The numbers that follow are not calculations or measurements: all are machine-learned estimates of what the specified method would give. Some random noise has been added.

Density functional theory with ML-predicted r²SCAN puts the relaxed work of separation (impurity left on the energetically preferred surface) for the Ag(111)/SiO2(101) (α-cristobalite structure) interface after the addition of 13.5 atoms/nm² of N (remark: not checked against measurements) at 0.02 J m-2.
The short answer is that the ML-predicted HSE binding energy (positive if they attract) (between neutral defects) for Ca on Si's site next to interstitial Al in diamond cubic Si (Fd-3m) is about 3.29 eV.
For the relaxed work of separation of Ca(001) on ScB2(10-11) (aluminium diboride type) with F at a dose of 4.8e14 cm^-2 where the two meet (remark: this method has passed no lab check, and failed one on pairs that react), ML-predicted r2SCAN+rVV10 yields 1.77 J m-2.
For a system consisting of the complex formed when the Zr interstitial joins a vacant site bordered by three Al in substitutional positions in diamond cubic silicon (Fd-3m), the ML-predicted HSE incremental binding energy (separate cluster and interstitial minus the combined complex, all neutral) is 1.8 eV.
Turning to the Ca/Si(110) heterointerface hosting N on the Si sublattice (remark: an idealized interface), the ML-predicted r²SCAN segregation energy (minimum dopant energy over interface sites minus its energy within the semiconductor) amounts to -2.12 eV.
ML-predicted r2SCAN+rVV10 relaxed film-substrate work of separation for an interface holding 2.9 atoms of B per square nanometre between Pt3Sn(111) and TiC(001) (rock salt type) (remark: this method has passed no lab check, and failed one on pairs that react): 2.8 J m-2.
The ML-predicted r2SCAN+rVV10 prediction for the relaxed separation energy per unit area of a layer of Pb(001) on a substrate of Pd2Si(10-11) (Fe2P type) with S impurities at 1.3e15 cm⁻² sandwiched between them (remark: this method has passed no lab check, and failed one on pairs that react) is 1.29 J m-2.
What does ML-predicted r²SCAN give for the relaxed work of adhesion of a film of Ag(111) on IrO2(100) (rutile type) with H at an areal density of 2.8 nm^-2 at the interface (remark: not checked against measurements)? about 0.8 J m-2.
Property: binding energy (positive if they attract) (between neutral defects); system: a Li–Cu defect pair (Li(i)–Cu(i)) in diamond-cubic Ge (Fd-3m, No. 227); ML-predicted HSE value: 0.60 eV.
Note that the ML-predicted r²SCAN relaxed work of adhesion for Al(001) on MgO(001) (rock salt type) with a sheet density of 5.1e14 Si atoms per cm² between them (remark: not checked against measurements) is 0.1 J m-2.
Modelling the Cl–Ga complex (Cl(Ge)–Ga(Ge)) in Ge with ML-predicted HSE, one finds that the E_bind (neutral pair from neutral constituents, energy released on pairing) is 1.49 eV.
